ML-r2SCAN meta-GGA gives Ca2PrGeBi (space group R3m) an E_coh of 3.8 eV per atom.
ML-r2SCAN meta-GGA predicts that Li₅Mn₃Zn₂Si₅Ni₅ (space group P1) has an elastic constant C33 of 180 GPa.
ML-DD-RSH-CAM predicts that a tellurium-on-antimony substitution in AgBa₂Sb (space group Fm3̄m) (remark: further charges may be stable) has a donor level (+/0) below Ec of 0.0 eV.
ML-r2SCAN meta-GGA gives GaRh₂ (space group I4/mmm) a DOS(EF) of 0.7 per eV per atom.
ML-r2SCAN meta-GGA predicts that Pt₃AgSr (space group P2₁/m) has an rms electron group velocity at EF of 4.1 ×10⁵ m/s.
ML-r2SCAN meta-GGA gives AgRa₃Sb₂Se₆O₁₈ (space group Cm) (at a temperature of 300 K) a κL along c of 0.7 W/(m·K).
ML-r2SCAN meta-GGA predicts that GaZnCuTi (space group Pmmm) has an E_coh of 3.5 eV per atom.
ML-r2SCAN+rVV10 predicts that Au₅RhCa₁₂ (space group C2/m) has an E_coh of 3.4 eV per atom.
ML-r2SCAN shifted to the HSE06 gap gives PdRb₃H₅ (space group P4/mbm) a η_max of an ideal 0.5 μm thick solar cell (direct transitions only) of 0 %.
ML-r2SCAN+rVV10 predicts that InNiTlI₆ (space group P2₁/c) has a spacing of the two lowest conduction bands in the spin channel of the CBM of 0.0 eV.
ML-r2SCAN meta-GGA gives BeSnSe₂ (space group I4̄2d) an electron polaron stabilization energy of 17 meV.
ML-r2SCAN+rVV10 gives non-crystalline SiTeOxNy (Si:Te = 89:11, O:N = 35:65) (remark: a learned potential made the glass) a bond length averaged over all bonds of 1.78 Å.